Estimates, from a fitted model

# ML-estimated bandgap [eV]
AgSe2 | 0.94
Sn0.93Ge0.07S | 1.15
Na5GdS3.6Mo0.4O16 | 3.91
ZnCuSF (P4/nmm, #129) | 2.70
Sr0.98Bi0.02O | 4.85
BiOBr0.05I0.95 | 1.74
ErGdTe2O9 (Pnma, #62) | 3.64
La0.1Al4.9C3N | 2.07
Mo0.1W0.9O3 | 2.71
Si0.06Ge2.94Bi3O10.5 | 3.49
Rb0.3In2.7SbTe3 | 0.92
NiHIrCl6 | 2.36
Cu3AsS3Se | 1.11
Cd4Sb2Cl3 | 1.91
P2FeAg3O8 | 2.32
Cd3B3N5 | 2.61
Gd4Ti(SO)4 | 1.11
In0.88Ni0.12TaO4 | 4.47
Lu0.3Y0.7CrO3 | 3.04
Al2.2B19.8H12S2 | 3.97
CaZr0.05Ti0.95O3 | 3.34
Dy2WO6 | 3.82
RbEr2Cu3O5 | 3.04
NdTl3Si4Bi2Se14 | 1.34